# Estimates from a network trained on simulations for materials that may not exist

crystal	space group	system	functional	result
Rb₂Mn(SeO₃)₂	R-3m	-	ML-r2SCAN+U	vibrational free energy at 50 K 54 meV/atom
K₂Rb₄Na₃Tl₃Te₆Se₃	Cmme	-	ML-r2SCAN+U	electron effective mass me* along the c direction 0.4 m₀
Sr₂InP	Cmcm	-	ML-r²SCAN	Re(ε) at 633 nm 6
Al₂₇P₂₆N	F-43m	T = 300 K	ML-r²SCAN	wavenumber below which vibrational modes carry 50% of the heat current 80 1/cm
ScYRu₂Ga₂	P-3m1	-	ML-r²SCAN	imaginary dielectric function ε2 (interband only) at 1.5 eV 31
Mg₆ZrO₈	Fm-3m	-	ML-r²SCAN	ω_max 708 1/cm
ScMgPd₆	P4/mmm	-	ML-r²SCAN	dielectric loss factor ε″ at 633 nm wavelength 20
Sr₂Al₆O₁₁	Pnnm	-	ML-r2SCAN+U shifted to the HSE06 gap	direct-transition absorption onset at α = 1 × 10⁴ cm⁻¹ 6.5 eV
BaCuPS4	C2	-	ML-r²SCAN	r2SCAN gap without SOC 1.9 eV
SrGa₂MoO₆	C2/c	-	ML-r2SCAN+U	negative ratio of transverse to axial strain 0.33
TiMn₇Nb₁₆B₁₆	P-4	-	ML-r²SCAN	Young modulus 415 GPa
BaFe₂S₄	Fddd	-	ML-r2SCAN+rVV10	vibrational free energy at 200 K 16 meV/atom